Machine-learning estimates for real and hypothetical materials (not calculations).

[ML-r2SCAN, quasi-harmonic to first order] Y₂C₂As (C2/c, #15): αV/3 at 300 K (r2SCAN) = 8.9 ppm/°C